Surrogate-model predictions

| Crystal | Symmetry | Case | Functional | Remark | Result |
|---|---|---|---|---|---|
| monoclinic ZrO2 | P21/c | nearest-neighbour pair of a single Ge atom replacing Zr and one C atom in an interstitial position | ML-estimated HSE06 | - | binding energy (Fermi level at the host's own trapped hole's level) 0.72 eV |
| CaF2 | - | mobile interstitial Ge with charge 0, fluorite-type | ML-estimated r2SCAN | - | migration barrier 0.81 eV |
| diamond cubic Si | - | C_Si-Mn_i pair | ML-estimated HSE06 | - | energy gain upon C_Si(0) + Mn_i(+1) → C_Si–Mn_i(+1) 0.07 eV |
| wurtzite AlN | - | interstitial Cr atom paired with the Ti-on-Al substitution at nearest-neighbour distance | surrogate HSE06 | - | binding energy (positive if they attract) (Ti_Al(0) + Cr_i(0) → Ti_Al–Cr_i(0)) 1.04 eV |
| 2H-WSe2 | - | C on Se's site next to Mg on W's site | ML-predicted HSE06 | - | energy released by the reaction C_Se(0) + Mg_W(0) → C_Se–Mg_W(0) 0.98 eV |
| α-quartz SiO2 | - | nearest-neighbor pair of an oxygen interstitial and substitutional nitrogen on the oxygen sublattice | ML-estimated HSE06 | shallow levels aren't counted | transition level above valence band (0/-1) 3.78 eV |
| beta-SiC | - | one Nb atom in place of a host Si atom and one Be atom in an interstitial position on neighbouring sites | ML-HSE06 | shallow levels aren't counted | position of the +3/+2 level above the VBM 0.79 eV |
| In0.5Ga0.5As, with In and Ga in alternate (001) planes (the real alloy is mostly random) | - | one Be atom in place of a host In atom in the first coordination shell of the Cu-on-In substitution | ML-estimated HSE06 | shallow levels aren't counted | transition level above valence band (-1/-2) 0.28 eV |
| cubic GaAs | - | Fe in place of one Ga atom next to a H_i interstitial | surrogate HSE06 | - | equilibrium binding energy at mid-gap 0.94 eV |
| Hf0.5Zr0.5O2 in hafnia's polar orthorhombic form, with Hf and Zr in alternate (001) planes | - | F_O-Co_i complex | ML-predicted HSE06 | - | binding energy (positive if they attract) (F_O(+1) + Co_i(+2) → F_O–Co_i(+3)) -0.32 eV |
| monoclinic HfO2 | P21/c | N replacing an O atom next to a Co interstitial | estimated HSE06 | - | binding energy (positive if they attract) (Fermi level at the conduction band's bottom) 0.1 eV |
| rutile TiO2 | P42/mnm | N on O's site next to interstitial C | surrogate HSE06 | - | stabilization energy of the pair in N_O(+4) + C_i(+4) → N_O–C_i(+8) -0.43 eV |
| β-Si3N4 | - | substitutional Sc on the Si site adjacent to one Na atom in an interstitial position | ML-estimated HSE06 | shallow levels aren't counted | 0/-2 level below the conduction band minimum 0.55 eV |
| α-Al2O3 | - | nearest-neighbor pair of a hydrogen interstitial and tin on the aluminum site | ML-predicted HSE06 | - | binding energy (positive if they attract) (between neutral defects) 2.77 eV |
| bixbyite Y2O3 | - | Ga on Y's site next to Mg on Y's site | ML-HSE06 | shallow levels aren't counted | thermodynamic +1/0 level above the valence band 1.07 eV |
| rutile GeO2 | - | Ti at a site normally held by Ge next to the Be_Ge substitutional defect | ML-estimated HSE06 | - | charge-conserving binding energy for Be_Ge(-1) + Ti_Ge(0) → Be_Ge–Ti_Ge(-1) 0.22 eV |
| In2O3 | Ia-3 | W interstitial carrying total charge +6, bixbyite | ML-predicted HSE06 | - | migration barrier 1.72 eV |
| wurtzite GaN | P63mc | interstitial O beside Hf replacing a Ga atom | ML-predicted HSE06 | - | binding energy (positive if they attract) (Fermi level at mid-gap) 0.6 eV |
| β-Ga2O3 | C2/m | first-neighbour pair formed by S on the O sublattice and the Nb-on-Ga substitution | surrogate HSE06 | - | binding energy associated with Nb_Ga(+2) + S_O(+2) → Nb_Ga–S_O(+4) -1.13 eV |
| HfSiO4 | I41/amd | interstitial carbon beside molybdenum substituting for hafnium | estimated HSE06 | - | Fermi-level-dependent binding energy at the conduction band's bottom -0.9 eV |
| zinc-blende InP | - | Fe_i defect as a nearest neighbour of the O_P substitutional defect | surrogate HSE06 | - | charge-conserving binding energy for O_P(+1) + Fe_i(+1) → O_P–Fe_i(+2) -0.15 eV |
| tetragonal SrTiO3 | I4/mcm | Hf_Ti-K_Sr complex | ML-estimated HSE06 | - | binding energy (attraction positive) for Hf_Ti(0) + K_Sr(-1) → Hf_Ti–K_Sr(-1) -0.2 eV |
| zinc-blende CdTe | - | nearest-neighbor pair of a missing Te atom and La on the Cd site | ML-predicted HSE06 | - | energy gain upon La_Cd(+1) + v_Te(0) → La_Cd–v_Te(+1) 0.47 eV |
| NiSi | Pnma | K on the Si site paired with a Si vacancy, orthorhombic | ML-r2SCAN | - | rate-limiting migration barrier 2.12 eV |